Estimated by a model fitted to DFT

Crystal & Functional & Remark & Work of separation [J m-2] \\
\hline
body-centered cubic W(110)/Ca₃WO₆(010) stack & ML-estimated r2SCAN+rVV10 & this method failed a lab check: work of separation & 2.26 \\
TaTe₂(201̄)/TbNiSb(110) stack & ML-estimated r2SCAN+rVV10 & this method failed a lab check: work of separation & 1 \\
P4/mmm FePt(101) on P-62m Pt2Ge(10-10) & ML-estimated r2SCAN+rVV10 & - & 3.31 \\
Sr₂TiO₄(110)/KCuO₂(010) stack & ML-estimated r2SCAN+rVV10 & - & 0.26 \\
TiGe₂(111)/AgInSe₂(101) stack & ML-estimated r2SCAN+rVV10 & this method failed a lab check: work of separation & 0.73 \\
Fm-3m Al(110) on P63/mmc Sr(10-11) & ML-estimated r2SCAN+rVV10 & - & 1.68 \\
P-3m1 Co2AlSi2(01-11) on I4/mmm BaO2(001) & ML-estimated r2SCAN+rVV10 & this method failed a lab check: work of separation & 1.88 \\
Pm-3m LaCd(110) on Pm-3m CuAu3(110) & ML-estimated r2SCAN+rVV10 & - & 3.27 \\
YB₂(101̄0)/InGaSb₂(100) [zincblende (110)] stack & ML-estimated r2SCAN+rVV10 & this method failed a lab check: work of separation & 2.04 \\
SnS(100)/Sr₂NI(101̄4) stack & ML-estimated r2SCAN+rVV10 & - & 0.68 \\
Fm-3m ZrN(100) on Cmcm NiB(111) & ML-estimated r2SCAN+rVV10 & - & 2.55 \\
TaP(101)/Hf₃Si₂(111) stack & ML-estimated r2SCAN+rVV10 & - & 3.91 \\
NdS(100)/BaCu₂O₂(001) stack & ML-estimated r2SCAN+rVV10 & this method failed a lab check: work of separation & 1.72 \\
NbIr₃(100)/ScPdSb(100) stack & ML-estimated r2SCAN+rVV10 & this method failed a lab check: work of separation & 3.52 \\
interface between Pt(111) and CaWO₄(112) & ML-estimated r2SCAN+rVV10 & this method failed a lab check: a work of adhesion's change between two substrates & 0.75 \\
Hf₃Te₂(001)/LaRh(111) stack & ML-estimated r2SCAN+rVV10 & - & 0.99 \\
trigonal GeO₂(101̄0)/GaSe(0001) [P6₃/mmc] stack & ML-estimated r2SCAN+rVV10 & - & 0.11 \\
I4/mmm In(110) on I4/mcm Nb5Si3(110) & ML-estimated r2SCAN+rVV10 & - & 2.73 \\
Mo₂C(010)/Nb₄O₅(100) stack & ML-estimated r2SCAN+rVV10 & - & 4.33 \\
AlP(100)/BaSrTi₂O₆(110) [perovskite (100)] stack & ML-estimated r2SCAN+rVV10 & - & 1.85 \\
Ti₃Al(101̄0)/AgAlTe₂(110) stack & ML-estimated r2SCAN+rVV10 & this method failed a lab check: work of separation & 2.01 \\
P63/mmc Co(10-11) on P6/mmm HfB2(10-11) & ML-estimated r2SCAN+rVV10 & - & 3.95 \\
Na₂PtO₂(010)/InSb(110) stack & ML-estimated r2SCAN+rVV10 & - & 0.54 \\
P6/mmm NdGa2(10-11) on Pm-3m ScRh3(100) & ML-estimated r2SCAN+rVV10 & - & 4.18 \\
Fm-3m ThN(100) on P42/mnm SnO2(100) & ML-estimated r2SCAN+rVV10 & this method failed a lab check: work of separation & 3.8 \\
Ba₂NF(0001)/Si(111) stack & ML-estimated r2SCAN+rVV10 & - & 1.64 \\
SrGa₄(112)/CoSn(0001) stack & ML-estimated r2SCAN+rVV10 & - & 2.52 \\
Al(100)/Ru(101̄0) stack & ML-estimated r2SCAN+rVV10 & - & 4.74 \\
ZrNi₃(0001)/Sr₂TiO₄(001) stack & ML-estimated r2SCAN+rVV10 & this method failed a lab check: work of separation & 1.35 \\
YRh₂(110)/TaN(112̄0) [P6̄m2] stack & ML-estimated r2SCAN+rVV10 & - & 3.81 \\
interface between Mo(110) and Sr-ended SrMoO₃(001) & ML-estimated r2SCAN+rVV10 & this method has passed no lab check, and failed one on pairs that react & 1.29 \\
Ru₅Si₃(010)/body-centered cubic W(110) stack & ML-estimated r2SCAN+rVV10 & - & 5.13 \\